H-terminated diamond(111) with a ScAs overlayer by ML-r2SCAN meta-GGA -> specific interface energy γi 0.39 J m⁻²
AlGaAs2(001) with a Be overlayer by ML-r2SCAN meta-GGA -> specific interface energy γi 1.64 J m⁻²
diamond(111) with a ZrPd3 overlayer by ML-r2SCAN meta-GGA -> specific interface energy γi 3.94 J m⁻²
O-terminated diamond(100) with a Pb overlayer by ML-r2SCAN meta-GGA -> specific interface energy γi -1.76 J m⁻²
6H-SiC(000-1) with an AuGa2 overlayer by ML-r2SCAN meta-GGA -> specific interface energy γi 1.55 J m⁻²
VSn2 on CdSe(000-1) by ML-r2SCAN meta-GGA -> specific interface energy γi 0.40 J m⁻²
InAs(100) with a Zr5Ge3 overlayer by ML-r2SCAN meta-GGA -> specific interface energy γi -0.12 J m⁻²
GdSi2 on In2AsP(001) by ML-r2SCAN meta-GGA -> specific interface energy γi -0.52 J m⁻²
Hf on AlN(000-1) by ML-r2SCAN meta-GGA -> specific interface energy γi 0.27 J m⁻²
CdS(000-1) with a CoAl overlayer by ML-r2SCAN meta-GGA -> specific interface energy γi 0.78 J m⁻²
MoN on Ge(111) by ML-r2SCAN meta-GGA -> specific interface energy γi -2.21 J m⁻²
CdTe(001) with a ScRh overlayer by ML-r2SCAN meta-GGA -> specific interface energy γi 0.41 J m⁻²
Au3In on Ge(110) by ML-r2SCAN meta-GGA -> specific interface energy γi 0.47 J m⁻²
AlN(0001) with a Zr5Pb3 overlayer by ML-r2SCAN meta-GGA -> specific interface energy γi 1.90 J m⁻²
4H-SiC(0001) with a Rh overlayer by ML-r2SCAN meta-GGA -> specific interface energy γi -0.63 J m⁻²
O-terminated diamond(110) with a Ti3Ga overlayer by ML-r2SCAN meta-GGA -> specific interface energy γi -4.85 J m⁻²
CdZnTe2(001) with an YGa2 overlayer by ML-r2SCAN meta-GGA -> specific interface energy γi -0.04 J m⁻²
WRh3 on Si(111) by ML-r2SCAN meta-GGA -> specific interface energy γi -1.08 J m⁻²
PtBi2 on InAs(110) by ML-r2SCAN meta-GGA -> specific interface energy γi 0.67 J m⁻²
β-Ga2O3(001) with a PtGe overlayer by ML-r2SCAN meta-GGA -> specific interface energy γi 1.39 J m⁻²
IrTe2 on c-BN(110) by ML-r2SCAN meta-GGA -> specific interface energy γi 3.47 J m⁻²
GdSi2 on H-terminated diamond(110) by ML-r2SCAN meta-GGA -> specific interface energy γi -0.07 J m⁻²
Pt3Si on Ge(001) by ML-r2SCAN meta-GGA -> specific interface energy γi 0.08 J m⁻²
Si(100) with a TiRe overlayer, with Au segregated at the interface by ML-r2SCAN meta-GGA -> specific interface energy γi 0.41 J m⁻²
CdS(000-1) with a RhSb overlayer by ML-r2SCAN meta-GGA -> specific interface energy γi 0.88 J m⁻²
6H-SiC(000-1) with a LaCu2 overlayer by ML-r2SCAN meta-GGA -> specific interface energy γi 1.26 J m⁻²
ZnSe(110) with a SrSi overlayer by ML-r2SCAN meta-GGA -> specific interface energy γi -1.59 J m⁻²
Zr5Ge3 on GaN(10-10) by ML-r2SCAN meta-GGA -> specific interface energy γi 0.69 J m⁻²
Si(100) with a Pt2Ge overlayer by ML-r2SCAN meta-GGA -> specific interface energy γi -0.58 J m⁻²
SiGe(100) with an AuAl2 overlayer by ML-r2SCAN meta-GGA -> specific interface energy γi 1.02 J m⁻²
AlAs(001) with a ZrPd3 overlayer by ML-r2SCAN meta-GGA -> specific interface energy γi 0.97 J m⁻²
β-Ga2O3(100) with a HfB2 overlayer by ML-r2SCAN meta-GGA -> specific interface energy γi -1.23 J m⁻²